ML estimates for possibly hypothetical materials:

We ran ML-HSE06 on Co on Ge's site in Ge8Te7Se (space group R3m) (remark: further charges may be stable) and found that its trap level E$_{t}$ − E$_{v}$ (0/1+) is 0.01 eV. When Cl on O's site in Zn2SnO4 (space group P4122) is calculated with ML-HSE06 (remark: further charges may be stable), the trap level E$_{t}$ − E$_{v}$ (0/1+) is 3.27 eV. We ran ML-r²SCAN with HSE06 band edges on a F substitutional on O in tetragonal LaCuOS (lanthanum copper oxysulfide) (space group P4/nmm) (remark: further charges may be stable) and found that its trap level E$_{t}$ − E$_{v}$ (0/1+) is 2.85 eV. We ran ML-r²SCAN with HSE06 band edges on an O interstitial in monoclinic Li$_{6}$Gd(BO$_{3}$)$_{3}$ (lithium gadolinium borate) (space group P2$_{1}$/c) (remark: further charges may be stable) and found that its trap level E$_{t}$ − E$_{v}$ (0/1+) is 0.73 eV. When a Cl substitutional on O in tetragonal HfTiO$_{4}$ (hafnium titanate) (space group I4$_{1}$/a) is calculated with ML-r²SCAN with HSE06 band edges (remark: further charges may be stable), the trap level E$_{t}$ − E$_{v}$ (0/1+) is 3.87 eV. We ran ML-r²SCAN with HSE06 band edges on Cl on S's site in Ac2HfS5 (space group Pnma) (remark: further charges may be stable) and found that its trap level E$_{t}$ − E$_{v}$ (0/1+) is 2.08 eV. When Li on Ca's site in Ca2ZrO4 (space group Pbam) is calculated with ML-DD-RSH-CAM (remark: further charges may be stable), the trap level E$_{t}$ − E$_{v}$ (0/1+) is 1.38 eV. We ran ML-r²SCAN with HSE06 band edges on an O substitutional on P in hexagonal CaCuP (space group P6$_{3}$/mmc) (remark: further charges may be stable) and found that its trap level E$_{t}$ − E$_{v}$ (0/1+) is 0.10 eV. We ran ML-HSE06 on a F substitutional on Se in triclinic GaSe$_{2}$ (space group P1) (remark: further charges may be stable) and found that its trap level E$_{t}$ − E$_{v}$ (0/1+) is 0.65 eV. When a Zr substitutional on Sm in orthorhombic Sm$_{2}$O$_{3}$ (samarium oxide) (space group Pccn) is calculated with ML-r²SCAN with HSE06 band edges (remark: further charges may be stable; 4f levels left out), the trap level E$_{t}$ − E$_{v}$ (0/1+) is 4.57 eV. We ran ML-HSE06 on Mg on Pb's site in Na3Pb2NpS6 (space group C2/m) (remark: further charges may be stable) and found that its trap level E$_{t}$ − E$_{v}$ (0/1+) is 0.15 eV. When a vacancy on the O sublattice in rhombohedral Li$_{4}$PNb$_{3}$O$_{12}$ (space group R3) is calculated with ML-HSE06 (remark: further charges may be stable), the trap level E$_{t}$ − E$_{v}$ (0/1+) is 4.40 eV.